Properties predicted by machine learning for materials that may not exist (not simulated directly):

- DyNi2Si2 (I4/mmm): ML-r2SCAN meta-GGA solar energy absorption of an opaque layer 42 %
- KAu3Ge (Pa-3): ML-r2SCAN meta-GGA solar energy absorption of an opaque layer 46 %
- Ca3Ir2Ag (P4/mmm): ML-r2SCAN meta-GGA solar energy absorption of an opaque layer 32 %
- K2 Pu1 Te6 U2 (C2/m): ML-r²SCAN+rVV10 solar energy absorption of an opaque layer 79 %
- Ag1 Ca2 Ga2 (C2/c): ML-r2SCAN meta-GGA solar energy absorption of an opaque layer 39 %
- As2 Sb1 Zr5 (I4/mcm): ML-r2SCAN meta-GGA solar energy absorption of an opaque layer 45 %
- Au4 Be14 Ca2 S3 Zn7 (P4/mmm): ML-r2SCAN meta-GGA solar energy absorption of an opaque layer 41 %
- Ag9 Ga2 Hf1 (P4/mmm): ML-r2SCAN meta-GGA solar energy absorption of an opaque layer 25 %